Output of a DFT surrogate for materials that may not exist:

ML-r2SCAN meta-GGA run on Sr4Pt3 [R-3c] finished: small-sphere absorption in water over the 400–700 nm range = 21.4 μm²/μm³
ML-r2SCAN+rVV10 shifted to the HSE06 gap run on CaB₂Te₄ [R3̄c] finished: real part of the complex refractive index at 589 nm = 3.10